# Estimates from a network trained on simulations for known or invented materials (not first-principles results)

Ba2YInS5 in Cmc21
functional: ML-r2SCAN+rVV10 and r2SCAN
E_bind of the hole polaron: 83 meV

Rb6Mo2S7ClF3 in P3m1
functional: ML-r²SCAN
E_bind of the hole polaron: 156 meV

Ba2O6SbSc in Fm-3m
functional: ML-r²SCAN
E_bind of the hole polaron: 268 meV

CdS4Sb2 in R-3m
functional: ML-r2SCAN+rVV10 and r2SCAN
E_bind of the hole polaron: 47 meV

GaO6Sc3 in R-3
functional: ML-r²SCAN
E_bind of the hole polaron: 336 meV

Li2CuAsS4 in I-4
functional: ML-r²SCAN
E_bind of the hole polaron: 37 meV

CdGa2O4 in Fd-3m
functional: ML-r²SCAN
E_bind of the hole polaron: 274 meV

Na2PdSe2 in Cmc21
functional: ML-r²SCAN
E_bind of the hole polaron: 37 meV

Ba3Ca2Zr3SiO13 in P-1
functional: ML-r²SCAN
E_bind of the hole polaron: 372 meV

As4CdLa4Se in R3m
functional: ML-r²SCAN
E_bind of the hole polaron: 22.2 meV

La3O20Sc9Si in P1
functional: ML-r²SCAN
E_bind of the hole polaron: 385 meV

As4CdGa2Si in I-42m
functional: ML-r2SCAN+rVV10 and r2SCAN
E_bind of the hole polaron: 5.1 meV